{"compound": "TaIr/N-terminated diamond(100) stack", "method": "ML-r2SCAN with HSE06 band edges", "remark": "this method failed a lab check", "electron barrier [eV]": 3.39}
{"compound": "MgAg/silicon(110) stack, with interfacial Se", "method": "ML-r2SCAN with HSE06 band edges", "remark": "this method failed a lab check", "electron barrier [eV]": 0.48}